Estimated by a model fitted to DFT

surrogate hybrid DFT (HSE06) predicts that Mo on Hf's site next to Nb on Hf's site in monoclinic HfO2 (P21/c) has a binding energy of the complex for EF = Ev + Eg/2 (> 0 is attractive) of -0.16 eV. ML-predicted DFT (r2SCAN) predicts that migration of the Sn_Ag–V_Ag pair in silver (Ag) has a migration barrier of 0.62 eV. estimated hybrid DFT (HSE06) gives Fe diffusing interstitially in zinc telluride (ZnTe) (q=+1) a migration barrier of 0.46 eV. surrogate hybrid DFT (HSE06) gives C on Mo's site next to Sr on Mo's site in 2H-MoS2 (P63/mmc) a binding energy of the complex for n-type limit, EF = Ec (> 0 is attractive) of 0.07 eV.